Machine-learning estimates, not calculations

We ran estimated r2SCAN+rVV10 on cubic Al(111)/tetragonal SrCu<sub>2</sub>O<sub>2</sub>(100) (remark: this method failed a lab check: work of separation) and found that its work of separation is 1.6 J/m².

When cubic NdCd(100)/cubic Yb(100) is calculated with estimated r2SCAN+rVV10, the work of separation is 2 J/m².

When cubic Co<sub>2</sub>MnSn(100)/tetragonal CaHCl(001) is calculated with estimated r2SCAN+rVV10 (remark: this method failed a lab check: work of separation), the work of separation is 0.6 J/m².

We ran estimated r2SCAN+rVV10 on Pm-3m PdCu3(100) on P63/mmc MoTe2(0001) (remark: this method failed a lab check: work of separation) and found that its work of separation is 1.2 J/m².

When P21/c Pt5Se4(001) on I41/amd MoB(001) is calculated with estimated r2SCAN+rVV10, the work of separation is 2 J/m².

When cubic Fe(111)/tetragonal Nb<sub>4</sub>O<sub>5</sub>(201) is calculated with estimated r2SCAN+rVV10, the work of separation is 2.8 J/m².

When trigonal Co<sub>2</sub>AlSi<sub>2</sub>(01-11)/tetragonal YSi<sub>2</sub>(101) is calculated with estimated r2SCAN+rVV10, the work of separation is 2.3 J/m².

When I4/mmm Sr2ZnN2(001) on P-3m1 SrMg2N2(10-11) is calculated with estimated r2SCAN+rVV10, the work of separation is 0.9 J/m².

When cubic Al(110)/tetragonal Pd<sub>4</sub>Se(100) is calculated with estimated r2SCAN+rVV10, the work of separation is 4.5 J/m².

When cubic Ar(110)/tetragonal CuGaS<sub>2</sub>(110) is calculated with estimated r2SCAN+rVV10, the work of separation is 0.2 J/m².

We ran estimated r2SCAN+rVV10 on orthorhombic MoGe<sub>2</sub>(001)/cubic ZrCoBi(110) (remark: this method failed a lab check: work of separation) and found that its work of separation is 2.8 J/m².

We ran estimated r2SCAN+rVV10 on cubic MgAg(100)/cubic Mo(110) and found that its work of separation is 2.7 J/m².

We ran estimated r2SCAN+rVV10 on a La(001)/β-gallia-type Ga<sub>2</sub>O<sub>3</sub>(100) stack (remark: this method failed a lab check: a work of adhesion's change between two substrates) and found that its work of separation is 1.6 J/m².

When cubic Au(100)/orthorhombic K<sub>2</sub>S<sub>3</sub>(010) is calculated with estimated r2SCAN+rVV10 (remark: this method failed a lab check: work of separation), the work of separation is 0.8 J/m².

When orthorhombic MoGe<sub>2</sub>(001)/cubic TbZn(110) is calculated with estimated r2SCAN+rVV10, the work of separation is 3 J/m².

When monoclinic ZrTe<sub>3</sub>(001)/rhombohedral GaF<sub>3</sub>(10-14) is calculated with estimated r2SCAN+rVV10 (remark: this method failed a lab check: work of separation), the work of separation is 0.4 J/m².

When orthorhombic Na<sub>3</sub>AgO<sub>2</sub>(001)/tetragonal CaHBr(001) is calculated with estimated r2SCAN+rVV10, the work of separation is 0.2 J/m².

When Pm-3m HoTl(100) on P42/mnm MgSb2O6(001) is calculated with estimated r2SCAN+rVV10 (remark: this method failed a lab check: work of separation), the work of separation is 5.3 J/m².

We ran estimated r2SCAN+rVV10 on rhombohedral RbLuO<sub>2</sub>(0001)/orthorhombic Na<sub>2</sub>S<sub>5</sub>(110) and found that its work of separation is 0.4 J/m².

When P63/mmc WB2(0001) on Pm-3m BaNbO3(100) is calculated with estimated r2SCAN+rVV10, the work of separation is 2.9 J/m².

When Fm-3m HoS(100) on Fm-3m TiN(100) is calculated with estimated r2SCAN+rVV10, the work of separation is 1.2 J/m².

When orthorhombic V<sub>3</sub>B<sub>4</sub>(001)/cubic TbHg(110) is calculated with estimated r2SCAN+rVV10, the work of separation is 3.2 J/m².

We ran estimated r2SCAN+rVV10 on cubic Fe(110)/tetragonal AgGaS<sub>2</sub>(101) (remark: this method failed a lab check: work of separation) and found that its work of separation is 2.2 J/m².

We ran estimated r2SCAN+rVV10 on cubic TmNiSb(100)/cubic RuTe<sub>2</sub>(100) and found that its work of separation is 1.8 J/m².